crystal	space group	functional	remark	result
Y₅Pd₄Ga	P4/mmm, no. 123	ML-DFT-r2SCAN	-	bulk modulus 90 GPa
amorphous 30Ga₂O₃·46.2SnO₂·16.2Ta₂O₅·7.7Al₂O₃	-	ML-r²SCAN+rVV10	a learned potential made the glass	Young's modulus 119 GPa